Calculated results with some random noise added

baddeleyite-type HfO2, substitutional sulfur impurity at the oxygen site complexed with a substitutional titanium impurity at the hafnium site by approximate HSE06 → (0/+2) charge transition level below the CBM 3.66 eV
alpha-quartz SiO2 (P3221), C on O's site next to C on Si's site by approximate HSE06 → donor ionization energy (0/+1) 4.63 eV